Surrogate-model predictions

When Cu migration by the vacancy mechanism in SiC [F-43m] (3C, on Si's site, paired with a vacancy of Si, charge 0) is calculated with ML-predicted r²SCAN, the migration barrier is 4.01 eV.